Neural-network predictions for possibly hypothetical materials (not calculations):

- ScZrPtZn (Pmmm): ML-DFT-r2SCAN formation energy -0.74 eV per atom
- GaSb0.25As0.75–Al0.4375Ga0.5625As0.625P0.375 heterointerface, (001) orientation, at the in-plane lattice constant of GaAs: ML-HSE06+SOC (remark: this method failed a lab check) hole barrier from the first layer into the second 0.77 eV
- In(101)/PtCoO2(11−20) stack: ML-r2SCAN+rVV10 (remark: this method failed a lab check) work of separation 1.97 J/m²
- LiCr4Se5 (lithium chromium selenide) (Amm2): ML-rev-vdW-DF2 estimated band gap 0.00 eV
- Mg(0001) contact to 1L-HfSe2: ML-r2SCAN+rVV10 with HSE06 band edges (remark: this method failed a lab check) electron barrier 0.19 eV
- Te dissolved in Al at 750 K: ML-DFT-r2SCAN free energy of segregation to grain boundaries -1.07 eV
- Zr4IrAg intermetallic (I422), (211) surface plane: ML-DFT-r2SCAN surface energy 1.72 J/m²
- largely disordered Ag3Ru/HfO2: ML-DFT-r2SCAN (remark: a learned potential made the glass) unrelaxed work of separation 0.98 J/m²
- SrRu3Mn6 intermetallic (Cmcm), (010) surface plane: an ML model of the study of adsorption in HSE06 (starting from r2SCAN's structures) adsorption energy of OH by HSE06 -1.51 eV
- Yb4V3Fe2As3O24 (P1): ML-DFT-r2SCAN formation energy -2.38 eV per atom
- V7Mo3Cr2 intermetallic (I4/mmm), (103) surface plane: ML-DFT-r2SCAN surface energy 2.85 J/m²
- Ni5Pt4 intermetallic (Immm): ML-DFT-r2SCAN bulk modulus 225 GPa
- amorphous Hf63Si17Sc16Zr4 oxide: ML-r2SCAN+rVV10 (remark: a learned potential made the glass) Young's modulus 131 GPa
- CsCaMnCl5 (cesium calcium manganese chloride) (C2/c): ML-DFT-HSE06 estimated band gap 5.83 eV
- LaSm3Fe4O12 (Pm), Fe and La on each other's sites, charge: 0: ML-DFT-r2SCAN energy to exchange two nearby atoms 3.15 eV
- AlSbSe2 (Pm): ML-DFT-HSE06 estimated band gap 0.13 eV
- K3TlNp2O6 (potassium thallium neptunium oxide) (C2/m): ML-DFT-HSE06 estimated band gap 2.40 eV
- Sr3MoO6 (strontium molybdenum oxide) (R-3): ML-DFT-r2SCAN (remark: without LO-TO splitting) highest zone-center phonon 752 cm⁻¹
- LiBa4Si2ON5 (P-1), (01-2) surface: ML-DFT-r2SCAN ionization energy 1.82 eV
- PtTe contact to 1L-WSSe (S side down): ML-r2SCAN+rVV10 unrelaxed work of separation 0.33 J/m²
- Sr8O7(O2) (C2/c): ML-DFT-r2SCAN electronic permittivity by r2SCAN 3.44
- Nb6CrW9Se30 (niobium chromium tungsten selenide) (P-3m1): ML-DFT-r2SCAN phonon-limited resistivity at 300 K 115 μΩ cm
- Ba4Ta2O9 (barium tantalum oxide) (Pccm), native Ba interstitial, defect formation energy minimized over growth conditions: ML-r2SCAN with HSE06 band edges (remark: further charges may be stable) formation energy with Fermi level in mid gap 1.52 eV
- ZrN(100) contact to 1L-PtSe2: ML-r2SCAN+rVV10 unrelaxed work of separation 1.64 J/m²
- Y4Sc6Al5Cu15O30 (P6_322): ML-DFT-r2SCAN estimated band gap 2.37 eV
- Sn0.125Ge0.875–Ge0.6875Si0.3125 heterointerface, (110) orientation, at the in-plane lattice constant of Ge: ML-HSE06+SOC (remark: this method failed a lab check) electron barrier from the first layer into the second 0.14 eV
- InN–In0.125Al0.4375Ga0.4375N heterointerface, (10−10) orientation, at the in-plane lattice constant of AlN: ML-HSE06+SOC (remark: this method failed a lab check) electron barrier from the first layer into the second 1.36 eV
- In0.75Al0.25As0.9375Sb0.0625–GaSb heterointerface, (110) orientation, at the in-plane lattice constant of GaSb: ML-HSE06+SOC (remark: this method failed a lab check) electron barrier from the first layer into the second 0.72 eV
- SrMg2Sb2 (strontium magnesium antimonide) (P-3m1): ML-DFT-HSE06 electronic permittivity 8.6
- amorphous C66Y34 (ρ = 2.207 g/cm³): ML-r2SCAN+rVV10 (remark: a learned potential made the glass) formation energy -0.15 eV/atom
- Ba3P2O8(0001)/AlInP2(100) [zincblende (110)]: ML-r2SCAN+rVV10 with HSE06 band edges valence offset (film less substrate) -0.03 eV
- MgB2 (magnesium boride) (P6/mmm), neutral B vacancy, B-rich chemical potentials: ML-DFT-r2SCAN formation energy 2.14 eV